Neural-network predictions for real and hypothetical materials (not first-principles results):

| Crystal | Symmetry | System | Theory | Remark | Result |
|---|---|---|---|---|---|
| Mg<sub>8</sub>O<sub>40</sub>RhTi<sub>31</sub> | P4/m, No. 83 | neutral Va<sub>O</sub> center, O-rich | ML-r2SCAN | - | formation energy E<sub>f</sub> 5.56 eV |
| F<sub>7</sub>Fr<sub>3</sub>Si | P4/mbm, No. 127 | - | ML-r2SCAN | without LO-TO splitting | highest-frequency Γ mode without LO–TO splitting 731 1/cm |
| AsGeNi<sub>5</sub> | Pm, No. 6 | - | ML-r2SCAN | - | estimated electronic band gap 0.00 eV |
| BiSb7Te12 | C2/m | Pm on Bi's site, in the growth that favours it most | ML-r2SCAN+rVV10 with HSE06 band edges | further charges may be stable | defect formation energy E^f for a mid-gap Fermi level 0.34 eV |